Estimates, from a fitted model

Columns: ML-estimated Debye temperature [kelvins]; ML-estimated formation enthalpy [eV/atom]; ML-estimated volume per atom [Å³]
MgPt0.979Pd0.03Sn 240 -0.68 20
Co4HoB 400 -0.34 12.4
DyZnNi 260 -0.42 18.0
Pt7Zn0.03Sn0.97 220 -0.19 15.5
Cr0.101Pt0.899 260 -0.08 14.8
Re0.9Mo0.1 380 -0.01 14.8
CdNi3C0.72B0.28 330 -0.08 11.3
ZrNi2O 340 -1.35 12.0